SiO<sub>2</sub>(100) (P4<sub>1</sub>2<sub>1</sub>2)/cubic MgSe(100) heterojunction by ML-r²SCAN+rVV10 with HSE06 band edges => valence band offset of SiO<sub>2</sub> with respect to MgSe -3.1 eV
monoclinic Zr<sub>5</sub>Ge<sub>2</sub> [C2/c, #15] by ML-r2SCAN meta-GGA => B<sub>0</sub> 114 GPa
orthorhombic Mg<sub>3</sub>Sc<sub>3</sub>Be<sub>3</sub>PdO<sub>12</sub> [Fmmm, #69] by ML-r2SCAN meta-GGA => estimated E<sub>gap</sub> 0.7 eV
Pb(HF2)2 [Fddd], (311) surface by ML-r²SCAN+rVV10 => surface energy σ 0.3 J/m2
orthorhombic Ca<sub>2</sub>Zr<sub>3</sub>O<sub>8</sub> [Cmmm, #65] by ML-HSE06 hybrid DFT => formation energy -3.4 eV atom⁻¹
tetragonal GeAl<sub>2</sub>S<sub>4</sub> [I422, #97] by ML-HSE06 with spin-orbit coupling where it matters, over all directions => electron effective mass m* 0.6 m_0
orthorhombic CuSe<sub>2</sub>(101) on an orthorhombic Si<sub>2</sub>N<sub>2</sub>O(110) substrate by ML-r²SCAN+rVV10 with HSE06 band edges (remark: this method failed a lab check) => n-type barrier height 4.8 eV
Fm-3m Na2S(111) on C2/m HgCdO2(11-1) by ML-r²SCAN+rVV10 with HSE06 band edges => valence band offset of Na<sub>2</sub>S with respect to HgCdO<sub>2</sub> 0.2 eV
KNbO<sub>3</sub>/Na<sub>0.5</sub>Ag<sub>0.5</sub>TaO<sub>3</sub> on a (001) SrZrO<sub>3</sub> substrate by an ML model of a dielectric-dependent hybrid + spin-orbit coupling (remark: this method failed a lab check) => valence band offset of KNbO<sub>3</sub> with respect to Na<sub>0.5</sub>Ag<sub>0.5</sub>TaO<sub>3</sub> 0.0 eV
TiTeO<sub>x</sub> glass (Ti:Te = 63:37) by ML-r2SCAN meta-GGA (remark: a learned potential made the glass) => total dielectric constant (electronic + ionic) 26
Br solute in Ag at 500 K by ML-r2SCAN meta-GGA => ΔG<sub>seg</sub> at grain boundaries -0.6 eV
monoclinic InScO<sub>3</sub> [P2<sub>1</sub>/m, #11], H interstitial by an ML model of the study of a defect (r²SCAN, against HSE06's band edges, with one trapped carrier's self-interaction removed) (remark: further charges may be stable) => formation energy of the defect with the Fermi level at mid-gap, under growth conditions that favour it -0.1 eV
hexagonal BaLiMg [P6<sub>3</sub>mc, #186], Ba vacancy migration, path: the easiest by ML-r²SCAN on a learned potential's paths => migration energy 0.4 eV
tetragonal Pr<sub>2</sub>BeSb<sub>4</sub> [P-4m2, #115] by ML-r²SCAN+rVV10 => B<sub>0</sub> 66 GPa
Ce1 Cl6 Cs1 Tl2 [P2₁/c] by ML-r²SCAN+U => formation energy -2.0 eV atom⁻¹
PdPb2 on diamond(110) by ML-r2SCAN meta-GGA => interfacial energy per unit area (γ<sub>int</sub>) 4.5 J/m2